Learned estimates of DFT results:

* Zn4TeS3 (P-43m), S on Zn's site: ML-r2SCAN with HSE06 band edges (remark: further charges may be stable) (-/0) defect level above the top of the valence band 1.40 eV
* Cu₂CdSiTe₃S (#8), Cu-site vacancy: ML-HSE06 hybrid DFT (remark: further charges may be stable) (-/0) defect level above the top of the valence band 0.04 eV
* CaB2C4 (Ama2), C vacancy: ML-r2SCAN with HSE06 band edges (remark: further charges may be stable) (-/0) defect level above the top of the valence band 0.86 eV
* HgCd2Se2S (Cmc21), B on S's site: ML-r2SCAN+rVV10 with HSE06 band edges (remark: further charges may be stable) (-/0) defect level above the top of the valence band 0.80 eV
* iridium triarsenide (#204), Sn replacing As: ML-HSE06 hybrid DFT (remark: further charges may be stable) (-/0) defect level above the top of the valence band 0.00 eV
* Ca₃Ge₂As₄ (#14), O replacing As: ML-HSE06 hybrid DFT (remark: further charges may be stable) (-/0) defect level above the top of the valence band 0.80 eV
* ThTi₃O₈ (#2), Th-site vacancy: ML-r2SCAN with HSE06 band edges (remark: further charges may be stable) (-/0) defect level above the top of the valence band 1.47 eV
* Ca2P2S6 (P21/c), N on S's site: ML-r2SCAN with HSE06 band edges (remark: further charges may be stable) (-/0) defect level above the top of the valence band 1.11 eV
* BaY₂Si₂O₇F₂ (#2), Mn replacing Y: ML-r2SCAN with HSE06 band edges (remark: further charges may be stable) (-/0) defect level above the top of the valence band 2.70 eV
* Rb₃AuSeS (#199), Rb-site vacancy: ML-r2SCAN with HSE06 band edges (remark: further charges may be stable) (-/0) defect level above the top of the valence band 0.84 eV
* BaCaSn₂O₆ (#31), Cl replacing O: ML-HSE06 hybrid DFT (remark: further charges may be stable) (-/0) defect level above the top of the valence band 3.60 eV
* KSrSb (P4/nmm), Sr on K's site: ML-r2SCAN+rVV10 with HSE06 band edges (remark: further charges may be stable) (-/0) defect level above the top of the valence band 2.05 eV